These calculated values have been blurred a little, so none is exact.

In this work, the metastable (0/-) thermodynamic transition level above the valence band edge for La on Hf's site next to interstitial H in monoclinic HfO2 (P21/c) at the approximate r2SCAN meta-GGA level is 4.4 eV.
Evaluating the metastable (+/0) thermodynamic transition level above the valence band edge for a Si-on-N antisite (Si_N) in β-Si3N4 with approximate HSE06 hybrid DFT gives about 4.2 eV.
With the approximate HSE06 hybrid DFT functional, the metastable (0/-) thermodynamic transition level above the valence band edge for Ga on Zn's site next to a vacancy of In in InGaZnO4 (P2/m, an ordered alloy) (remark: Ga_Zn–v_In(0) can rearrange into a lower defect; Ga_Zn–v_In can rearrange into a lower defect) works out to about 0.7 eV.
Density functional theory with approximate r2SCAN meta-GGA puts the metastable (-/2-) thermodynamic transition level above the valence band edge for a missing Sr atom complexed with a missing Sr atom (v_Sr–v_Sr) in tetragonal SrTiO3 (remark: sensitive to the host's soft mode; the perfect host can distort, which the reference lacks; the host may rearrange around v_Sr–v_Sr(-1)) at about 0.58 eV.
Modelling a Be substitutional on Ga complexed with a N substitutional on O (Be_Ga–N_O) in β-Ga2O3 with approximate HSE06 hybrid DFT, one finds that the metastable (0/-) thermodynamic transition level above the valence band edge is about 2.1 eV.
Next is Ca on Y's site next to interstitial H in cubic Y2O3 (Ia-3), where approximate HSE06 hybrid DFT puts the metastable (-/2-) thermodynamic transition level above the valence band edge at 2.5 eV.
Approximate HSE06 hybrid DFT puts the metastable (-/2-) thermodynamic transition level above the valence band edge for Y on Hf's site next to interstitial H in monoclinic HfO2 (P21/c) at about 3.1 eV.
The approximate r2SCAN meta-GGA prediction for the metastable (5+/4+) thermodynamic transition level above the valence band edge of a Hf substitutional on Y complexed with a N substitutional on O (Hf_Y–N_O) in cubic Y2O3 (No. 206) (remark: Hf_Y–N_O(+5) may not be converged) is about 0.43 eV.
Evaluating the metastable (0/-) thermodynamic transition level above the valence band edge for a Sc substitutional on Hf complexed with an Y substitutional on Hf (Sc_Hf–Y_Hf) in polar orthorhombic HfO2 (No. 29) (remark: the host may rearrange around Sc_Hf–Y_Hf(0)) with approximate HSE06 hybrid DFT gives 1.39 eV.
Evaluating the metastable (2-/3-) thermodynamic transition level above the valence band edge for a Ca substitutional on Hf complexed with a Ca substitutional on Hf (Ca_Hf–Ca_Hf) in monoclinic HfO2 (No. 14) (remark: the host may rearrange around Ca_Hf–Ca_Hf(-2)) with approximate r2SCAN meta-GGA gives 1.78 eV.
This section concerns a native O interstitial (O_i) in monoclinic HfZrO4 (No. 7, an ordered alloy), whose metastable (+/0) thermodynamic transition level above the valence band edge in approximate PBE0 is about 1.85 eV.
The approximate HSE06 hybrid DFT prediction for the metastable (+/0) thermodynamic transition level above the valence band edge of a vacancy of O next to interstitial H in Si2N2O (Cmc21) (remark: the atom fills the vacancy) is 4.35 eV.
Next is B on Si's site next to a vacancy of O in HfSiO4 (I41/amd) (remark: B_Si–v_O(-4) has rearranged away from the named sites; some electrons of B_Si–v_O(-4) may be the host's own; B_Si–v_O(-4) may not be converged), where approximate r2SCAN meta-GGA puts the metastable (3-/4-) thermodynamic transition level above the valence band edge at about 5.54 eV.
System: a C substitutional on O complexed with a Mg substitutional on Zr (C_O–Mg_Zr) in monoclinic ZrO2; functional: approximate HSE06 hybrid DFT; metastable (4+/3+) thermodynamic transition level above the valence band edge: about 3.4 eV.
Entry for F on O's site next to La on Hf's site in HfO2 (Pca21): approximate HSE06 hybrid DFT metastable (-/2-) thermodynamic transition level above the valence band edge = 5.48 eV.
